# A fitted model's guesses

When Pm-3m YZn(110)/P-3m1 CaMg2As2(0001) is calculated with ML-r2SCAN+rVV10 with HSE06 band edges (remark: this method failed a lab check), the n-type SBH is 0.61 eV.
When amorphous Ge60Sb20S18Hf2 is calculated with ML-r2SCAN with HSE06's shift (remark: a learned potential made the glass; this method failed a lab check), the estimated Tauc gap is 0.36 eV.